Surrogate-model predictions

compound & theory & remark & result \\
\hline
KHoS2(0001)/AlAs(111)A interface & ML-predicted r²SCAN+rVV10 & - & work of separation per unit area 0.3 J/m2 \\
PtCoO2(0001)/ZrMo2(110) interface & ML-predicted r²SCAN+rVV10 & - & work of separation per unit area 6.8 J/m2 \\
Ti8C5(01-15)/Ti2O(0001) interface & ML-predicted r²SCAN+rVV10 & - & work of separation per unit area 4 J/m2 \\
VB2(10-11)/ScAlO3(100) interface & ML-predicted r²SCAN+rVV10 & this method failed a lab check: work of separation & work of separation per unit area 1.2 J/m2 \\
cubic GaN(110)/cubic C(111) interface & ML-predicted r²SCAN+rVV10 & - & work of separation per unit area 4.2 J/m2 \\
Au(110)/TaC(100) interface & ML-predicted r²SCAN+rVV10 & - & work of separation per unit area 1.8 J/m2 \\
ScGe(010)/KN3(001) interface & ML-predicted r²SCAN+rVV10 & this method failed a lab check: work of separation & work of separation per unit area 0.7 J/m2 \\
W(110)/O-terminated PdCoO2(0001) (delafossite structure) & ML-predicted r²SCAN+rVV10 & this method has passed no lab check, and failed one on pairs that react & interface separation energy 4.3 J/m2 \\